Machine-learning estimates, not calculations

According to ML-HSE06, C on Ga's site next to interstitial Ga in wurtzite GaN (space group P63mc) (remark: shallow levels aren't counted) has a (+1/0) charge transition level above the VBM of 2.88 eV.